Estimated by a model fitted to DFT

At the ML-estimated r²SCAN+rVV10 level, P-6m2 MoC (10-10) on Pm-3m ZrRu (111) shows an ideal work of separation of 5.06 J m-2.
According to ML-estimated r²SCAN+rVV10, Im-3m Nb (110) on Fm-3m ZrB12 (110) has an ideal work of separation of 4.92 J m-2.